Machine-learning estimates, not calculations

crystal, system, theory, remark, result
α-Al2O3, Ga on Al's site next to La on Al's site, ML-estimated HSE06, -, binding energy for all-neutral constituents 0.1 eV
monoclinic HfO2, Re on the Hf sublattice in the first coordination shell of Sc substituting for Hf, estimated HSE06, shallow levels aren't counted, transition level for -2/-3 relative to the VBM 5.35 eV
wurtzite GaN, lithium interstitial beside the gallium vacancy, ML-estimated HSE06, shallow levels aren't counted, -1/-2 level relative to the VBM 1.47 eV